Output of a DFT surrogate for possibly hypothetical materials (not first-principles results).

Pt [Fm-3m], dilute Te solute; ML-r2SCAN; heat of solution from its element: 0.65 eV
a-Ti0.4Si0.35La0.25O0.938N0.625; ML-r2SCAN (remark: a learned potential made the glass); estimated gap with tail states: 2.27 eV
ZnPb3K8Cl16 [C2/m, #12], (40-1) slab; ML-r²SCAN+rVV10; ionization energy: 6.17 eV
Ba0.5Sr0.5TiO3/Ca0.5Pb0.5Sn0.5Ti0.5O3 on LaGaO3(001); an ML model of a dielectric-dependent hybrid + SOC (remark: this method failed a lab check); hole barrier from the first layer into the second: -0.93 eV
ZnZrN2 [Pna21], Zn vacancy, in the growth that favours it most; ML-r²SCAN with HSE06 band edges (remark: further charges may be stable); formation energy with Fermi level in mid gap: 3.57 eV
Pt8SnZn5Ti3Li3 [I4/mcm, #140]; ML-r2SCAN; estimated band gap: 0.00 eV
tetragonal PrOI(001)/orthorhombic SrSnO3(010) stack; ML-r²SCAN+rVV10 with HSE06 band edges (remark: 4f levels left out); valence offset (film less substrate): -0.54 eV
Ag4NiY5 [P4/mmm, #123]; ML-r2SCAN; plasma frequency: 4.77 eV